- velikite (Cu₂HgSnS₄), H at an interstitial site (Hᵢ): ML-r²SCAN with HSE06 band edges (remark: further charges may be stable) transition level above valence band (+1/0) 0.68 eV
- calcium monosilicide(0 0 1) surface (space group Cmcm): ML-r2SCAN work function 3.24 eV
- amorphous SiWOxNy (Si:W = 90:10, O:N = 56:44): ML-r2SCAN (remark: a learned potential made the glass) static dielectric constant 6.74
- HfAl₂O₅ (space group Cmcm): ML-r2SCAN predicted band gap 5.60 eV
- MoSb₂S₈ (space group P2/c): ML-HSE06 predicted band gap 0.75 eV
- InW/Al₂O₃: ML-r2SCAN (remark: a learned potential made the glass; this method failed a lab check) effective work function 4.12 eV
- aluminum orthoborate (space group P2₁/m): ML-r2SCAN formation energy -2.90 eV per atom
- Cd3In2Se6 (space group R3), Mg on Cd's site, in the growth that favours it most: ML-r²SCAN+rVV10 with HSE06 band edges (remark: further charges may be stable) formation energy with Fermi level in mid gap 0.08 eV
- ZrRh₂B (space group Pnma), pair of Rh_Zr and Zr_Rh antisite defects, charge: 0: ML-r2SCAN energy to exchange two nearby atoms 3.31 eV
- Ba6CaNi2W3O18 (space group P-3m1), at 300 K: ML-r²SCAN+U isotopically pure lattice thermal conductivity 3.6 W/(m K)
- cubic RbF(100) on tetragonal InGaAs₂(001) [zincblende (100)]: ML-r²SCAN+rVV10 with HSE06 band edges valence offset (film less substrate) -5.08 eV
- NaPrCd₂S₄ (space group Cmmm): ML-r2SCAN electron effective mass 0.31 electron masses